fcc Al (110) on orthorhombic YGe (001) was studied in ML-r²SCAN+rVV10 (remark: this method failed a lab check), where its work of separation equals 1.8 J/m².